Source of all values: a machine-learned model estimating the named method's output, not calculations or measurements. Some random noise has been added.

Question: For a layer of Ti(0001) on a substrate of VSi-terminated V₃Si(001) with S at a coverage of 1/2 ML sandwiched between them (remark: this method has passed no lab check, and failed one on pairs that react), what is the relaxed work of separation (impurity left on the energetically preferred surface) in estimated r2SCAN+rVV10? Answer: about 2.35 J m⁻².
If you need the work of separation after relaxation for the TiAl(101)/Ti-terminated Ti₂SnC(0001) boundary decorated with N at 13.0 atoms per nm² (remark: not checked against measurements), estimated r2SCAN gives about 4.2 J m⁻².
With estimated r2SCAN, the relaxed separation work for an overlayer of Rh(001) on β-gallia-structured Ga₂O₃(100) with a sheet density of 7.1e14 S atoms per cm² at the buried interface (remark: not checked against measurements) is 0.14 J m⁻².
According to estimated r2SCAN, the relaxed separation work for Al-terminated Ti₂AlC(0001) coated with Ca(111), with 6.2 atoms of P per square nanometre at the boundary (remark: not checked against measurements) equals 1.7 J m⁻².
Applied to TaC(110) coated with Cr(110), with 4.8e14 C atoms per square centimetre at the boundary (remark: this method has passed no lab check, and failed one on pairs that react), estimated r2SCAN+rVV10 gives the relaxed interfacial work of separation as 4.03 J m⁻².
For a system consisting of the Ni(111)/AlN(101̄0) stack with 2.4e14 N atoms per square centimetre between the layers (remark: not checked against measurements), the estimated r2SCAN relaxed separation work (lower of the values for leaving the impurity on the film or on the substrate) is 1.9 J m⁻².
Note that the estimated r2SCAN+rVV10 relaxed work of separation for an overlayer of Cu(111) on TiN(001) with 0.23 ML of Cl at the buried interface (remark: this method has passed no lab check, and failed one on pairs that react) is 0.53 J m⁻².
For the CuAu(101)/Li₃PO₄(110) interface with H at a coverage of 3/4 ML (remark: not checked against measurements), estimated r2SCAN gives the relaxed work of adhesion as about 0.1 J m⁻².
Within estimated r2SCAN, the work of separation (relaxed, with the impurity staying on whichever surface gives the lower energy) for Nb(110) in contact with YF₃(010) across an interface containing 7.2 S atoms per square nanometre (remark: not checked against measurements) comes to 0.07 J m⁻².
Here the separation energy per unit area (after relaxation, impurity kept on the side that minimizes the energy) for the Cr(110)/NaTaO₃(001) junction incorporating F impurities at 8.6e14 cm⁻² (remark: this method failed a lab check: a work of adhesion's change between two substrates) is given by estimated r2SCAN+rVV10 as 1.45 J m⁻².
Density functional theory with estimated r2SCAN puts the relaxed work of separation (cost per unit area of detaching the film, with the impurity on the more favourable face) for Ni(111) in contact with NiGe(210) across an interface containing 11.0 C atoms per square nanometre (remark: not checked against measurements) at 1.3 J m⁻².
Here the relaxed separation work for B-terminated ZrB₂(0001) covered first with N at a coverage of 0.33 ML and then with Al(111) (remark: this method has passed no lab check, and failed one on pairs that react) is given by estimated r2SCAN+rVV10 as 2.82 J m⁻².
At the estimated r2SCAN level, the relaxed separation work (lower of the values for leaving the impurity on the film or on the substrate) for rock salt-structured TaN(110) coated with Sn(100), with N at 13.5 atoms per nm² at the boundary (remark: not checked against measurements) is 0.18 J m⁻².
